Estimates for ideal, clean interfaces

ScB2(11-20) (P6/mmm)/ZrO2(001) (P4_2/nmc) interface / ML-r²SCAN+rVV10 (remark: this method failed a lab check: work of separation) / work of separation 1.94 J m-2
TmIn3(110) (Pm-3m)/Ca3WO6(010) (P2_1/c) interface / ML-r²SCAN+rVV10 (remark: this method failed a lab check: work of separation) / work of separation 1.49 J m-2
ScTe(10-11) (P6_3/mmc)/TaN(10-10) (P-6m2) interface / ML-r²SCAN+rVV10 / work of separation 1.97 J m-2
Pd7Se2(001) (P2_1/c)/SrO(100) (Fm-3m) interface / ML-r²SCAN+rVV10 (remark: this method failed a lab check: work of separation) / work of separation 0.94 J m-2
V8N(100) (P4_2/mnm)/BaAgSb(11-20) (P6_3/mmc) interface / ML-r²SCAN+rVV10 (remark: this method failed a lab check: work of separation) / work of separation 2.34 J m-2
CaTiO3(100) covered by Sr(111) / ML-r²SCAN+rVV10 (remark: this method failed a lab check: a work of adhesion's change between two substrates) / work of separation 1.17 J m-2
Rh2P(110) (Fm-3m)/TiSi2(021) (Cmcm) interface / ML-r²SCAN+rVV10 / work of separation 3.03 J m-2
CaWO4(112) (I4_1/a)/ZnAl2S4(100) (Fd-3m) interface / ML-r²SCAN+rVV10 / work of separation 0.95 J m-2